# Approximate values from a learned model for possibly hypothetical materials (not simulated directly)

Compound, Space group, Case, Theory, Remark, (0/1-) charge transition level above the VBM [eV]
Ca4ZnTe5, No. 160, Li_Zn, ML-DFT-HSE06, further charges may be stable, 0.44
Np2AgSn3F16, No. 12, Np_F, ML-r2SCAN+rVV10 with HSE06 band edges, further charges may be stable, 2.00
Dy(IO3)3, P21/c, Mg on Dy's site, ML-r2SCAN with HSE06 band edges, further charges may be stable; 4f levels left out, 1.25
LiBr·H2O, No. 63, N_O, ML-DFT-HSE06, further charges may be stable, 2.71
KTlO2, R-3m, Pb on Tl's site, ML-r2SCAN with HSE06 band edges, further charges may be stable, 2.11
CdP2, No. 96, O_P, ML-DFT-HSE06, further charges may be stable, 1.22
Sr6TiO8, No. 225, Nb_Ti, ML-r2SCAN with HSE06 band edges, further charges may be stable, 4.57
maricite-type AgMgVO4, -, Va_O, ML-r2SCAN with HSE06 band edges, further charges may be stable, 3.20
Y3Cu4AgPb3Se10, No. 2, Se_Cu, ML-r2SCAN+rVV10 with HSE06 band edges, further charges may be stable, 0.58
nowackiite (Cu6Zn3As4S12), -, F_S, ML-DFT-HSE06, further charges may be stable, 0.77
RbTaO3, C2/m, Ti on Ta's site, ML-r2SCAN with HSE06 band edges, further charges may be stable, 1.23
Sr3B2S6, No. 15, Be_B, ML-r2SCAN with HSE06 band edges, further charges may be stable, 0.84
LaS2, Pnnm, As on S's site, ML-DFT-HSE06, further charges may be stable, 0.82
α-Mg2GeO4, -, Li_Mg, ML-DFT-HSE06, further charges may be stable, 0.99
Ag2VO2(AsO4), No. 2, Si_As, ML-DFT-HSE06, further charges may be stable, 0.52
CdTe, No. 69, C_Te, ML-DFT-HSE06, further charges may be stable, 0.44